Estimated by a model fitted to DFT

## 4H-silicon carbide in #186, complex formed by a vanadium-on-silicon substitution and a beryllium-on-silicon substitution
ML-estimated HSE06 results
binding energy (positive if they attract) (Be_Si(-1) + vanadium_Si(+1) → Be_Si–vanadium_Si(0)): 0.72 eV